## amorphous In24Te55Se21
ML-r²SCAN with HSE06's shift results
remark: a learned potential made the glass; this method failed a lab check
predicted Tauc bandgap E_g: 0.80 eV

## amorphous Sb34Ag9Se46Te11
ML-r²SCAN with HSE06's shift results
remark: a learned potential made the glass; this method failed a lab check
predicted Tauc bandgap E_g: 1.08 eV

## non-crystalline indium silicon germanium oxide (In₀.₈₂Si₀.₁₃Ge₀.₀₅O₁.₅₉)
ML-r²SCAN with HSE06's shift results
remark: a learned potential made the glass; this method failed a lab check
predicted Tauc bandgap E_g: 2.43 eV

## non-crystalline Te-As-Sb (32 at.% As and 8 at.% Sb, balance Te)
ML-r²SCAN with HSE06's shift results
remark: a learned potential made the glass; this method failed a lab check
predicted Tauc bandgap E_g: 0.64 eV

## amorphous Ge29Sb15Se32Sn24
ML-r²SCAN with HSE06's shift results
remark: a learned potential made the glass; this method failed a lab check
predicted Tauc bandgap E_g: 0.38 eV

## non-crystalline Zr-Hf-Si-O (cation ratio Zr:Hf:Si = 70:19:11)
ML-r²SCAN with HSE06's shift results
remark: a learned potential made the glass; this method failed a lab check
predicted Tauc bandgap E_g: 5.21 eV

## non-crystalline hafnium aluminum silicon oxide (Hf₀.₅₅Al₀.₃Si₀.₁₅O₁.₈₅)
ML-r²SCAN with HSE06's shift results
remark: a learned potential made the glass; this method failed a lab check
predicted Tauc bandgap E_g: 5.76 eV

## amorphous Ti41Nb37Ta22 oxide
ML-r²SCAN with HSE06's shift results
remark: a learned potential made the glass; this method failed a lab check
predicted Tauc bandgap E_g: 4.14 eV